Machine-learning estimates, not calculations

orthorhombic CaAg(010)/cubic PbSe(110) junction; ML-r²SCAN+rVV10 (remark: this method failed a lab check: work of separation); work of separation: 1.02 J m-2